Predictions of a model fitted to DFT for possibly hypothetical materials

Compound  Space group  Case  Functional  Remark  Result
melt-quenched amorphous Zn$_{44.1}$La$_{2.4}$Ti$_{1.9}$O$_{51.6}$  -  -  ML-DFT (r2SCAN)  a learned potential made the glass  zero-frequency dielectric constant 13.7
Na3Sc3TeS8  R-3m  -  ML-DFT (r2SCAN)  without LO-TO splitting  maximum zone-center phonon frequency (no LO-TO splitting) 330 cm^-1
NiGaGe  F-43m  (311) surface  ML-r2SCAN+rVV10  -  surface formation energy 1.50 J m⁻²
ordered Mg$_3$Sb$_{0.5}$P$_{0.5}$  Amm2  -  ML-DFT (r2SCAN)  -  Drude plasma frequency 3.95 eV